## Ta₃Mn₄LiTe₈ (space group C2/m, no. 12)
ML-r2SCAN meta-GGA results
estimated bandgap: 0.00 eV

## N₃H₁₀PO₂S (space group P-1, no. 2)
ML-r2SCAN, quasi-harmonic to first order results
direction-averaged linear expansion coefficient αL(300 K) computed with the r2SCAN functional: 22.5 ×10⁻⁶ K⁻¹

## Sc₃RuC₄/6H-SiC(000-1) interface
ML-r2SCAN meta-GGA results
specific interface energy γi: 1.51 J m-2

## ReY₆O₁₂ (space group R-3, no. 148), temp. 300 K
ML-r2SCAN meta-GGA results
lattice thermal conductivity without isotope scattering: 3.7 W/m·K

## AlFe₄Mn₂Si(10-17) surface (space group R-3m, no. 166)
ML-r2SCAN meta-GGA results
WF: 4.32 eV

## GaAs/InAs0.875Sb0.125 on GaAs(001)
ML-HSE06+SOC results
remark: this method failed a lab check
valence band step from InAs₀.₈₇₅Sb₀.₁₂₅ to GaAs: -0.55 eV

## Al₃Sr₃Ge₂SbO₁₄ (space group P321, no. 150), Mn on the Sb site, under the most favorable growth conditions for the defect
ML-r2SCAN with HSE06 band edges results
remark: further charges may be stable
defect formation enthalpy with the Fermi energy at midgap: 0.60 eV

## vanadium in platinum at 400 K
ML-r2SCAN meta-GGA results
free energy of solute segregation to grain boundaries: -0.02 eV

## Cs2K9Na4YH18 (space group P21), (001) surface
ML-r2SCAN meta-GGA results
surface energy: 0.26 J m-2

## PdSrF₆ (space group R-3m, no. 166)
ML-r2SCAN meta-GGA results
optical dielectric constant calculated with r2SCAN: 2.99

## (SF₃)(BF₄) (trifluorosulfonium tetrafluoroborate) (space group P3, no. 143)
ML-r2SCAN+rVV10 results
conduction-band effective mass: 6.3 m₀

## In₂Mg₂O₅ (space group C2/m, no. 12)
ML-r2SCAN meta-GGA results
low-frequency dielectric constant: 13.2

## BiRu₅Pt₆(1 2 3) surface (space group Immm, no. 71)
ML-RPBE results
WF: 4.78 eV

## Mo₂GaC(10-10) on top of SnS₂(0001)
ML-r2SCAN+rVV10 with HSE06 band edges results
remark: this method failed a lab check
electron barrier height: 0.38 eV

## Ti₉Mg₃O₂₀(1 1 0) surface (space group P1, no. 1)
ML-r2SCAN meta-GGA results
ionisation energy: 3.68 eV

## amorphous tantalum aluminum silicon oxide (Ta₀.₄₁Al₀.₃₄Si₀.₂₅O₂.₀₃₅)
an ML model of a learned potential results
dens.: 4.55 g/cm3

## As₇H₃CdPO₄ (space group P2₁/c, no. 14)
ML-r2SCAN+rVV10 results
hole eff. mass: 1.66 m₀

## Bi₂Si₃O₉ (space group P6₃/m, no. 176), Sn on the Bi site
ML-r2SCAN with HSE06 band edges results
remark: further charges may be stable
(+1/0) thermodynamic transition level above the valence band edge: 1.90 eV

## Al₃In₁₀P₂Rh₁₅(0 0 1) surface (space group P2/m, no. 10)
ML-RPBE results
ΔE_H (RPBE): -0.21 eV

## Hg₂K₆O(2 1 0) surface (space group Fm-3m, no. 225)
ML-r2SCAN meta-GGA results
surface energy: 0.17 J m-2

## PtGe2 on H-terminated diamond(111)
ML-r2SCAN meta-GGA results
specific interface energy γi: -0.11 J m-2

## Pt5ZnMg (space group P4/mmm), (111) surface
ML-r2SCAN meta-GGA results
surface energy: 1.62 J m-2

## PaScSr₂O₆ (space group P2/c, no. 13)
ML-r2SCAN meta-GGA results
conduction-band effective mass: 27.7 m₀

## Th₂SrSe₅ (space group P2₁/c, no. 14)
ML-r2SCAN and r2SCAN+rVV10 results
low-frequency dielectric constant: 20.0

## Sn₂V₆B (space group P-62m, no. 189)
ML-r2SCAN meta-GGA results
bulk elastic modulus: 125 GPa

## amorphous Si78Pd22 oxynitride with 33% N
ML-r2SCAN meta-GGA results
remark: a learned potential made the glass
formation energy: -2.02 eV per atom

## Th₃₅N₃₆ (space group P4/mmm, no. 123)
ML-r2SCAN meta-GGA results
bulk elastic modulus: 179 GPa

## Ir₅Ti₄Ca (space group P4/mmm, no. 123)
ML-r2SCAN meta-GGA results
bulk elastic modulus: 177 GPa

## Ni₂Ga₃/GaP(110) interface
ML-r2SCAN meta-GGA results
specific interface energy γi: 1.20 J m-2

## SnCdF₆(0001) surface (space group R-3, no. 148), from the bulk band edges
ML-HSE06 hybrid DFT results
ionisation energy: 11.66 eV

## Cu(111) on top of Ni₂Si(210) (Co2Si type)
ML-r2SCAN+rVV10 results
remark: this method failed a lab check
work of separation: 3.44 J m-2

## BaTaO3 (space group Pm-3m), (100) surface
ML-r2SCAN meta-GGA results
surface energy: 1.23 J m-2